# Surrogate-model predictions

[ML-r2SCAN+rVV10] C3 Ga1 Li3 (P-3m1, No. 164): shear modulus = 46.7 GPa
[ML-DFT-r2SCAN] N2 Ti4 Zn1 (Cmcm, No. 63), neutral N vacancy (V_N), N-rich: formation energy = 4.72 eV
[an ML model of a learned potential] amorphous SiSrOxNy (Si:Sr = 95:5, O:N = 64:36): density = 2.70 g/cm³
[ML-DFT-r2SCAN] ZrVSi on BeTe(110): interface energy = 0.49 J/m²